Ba3LaLu2Ta2O12 in Pmn21 by ML-r2SCAN+U -> electron effective mass m* 1.67 m₀
orthorhombic Ba$_{6}$Cu$_{5}$O$_{6}$ in #65 by ML-r2SCAN+U -> predicted band-gap energy 0.00 eV
tetragonal Hf$_{8}$Zr$_{34}$Cu$_{3}$Pd$_{9}$ in #123 by ML-DFT-r2SCAN -> shear modulus G 49 GPa
LiLaTaBiB2O9 in P41 by ML-DFT-r2SCAN -> static dielectric constant κ 24.2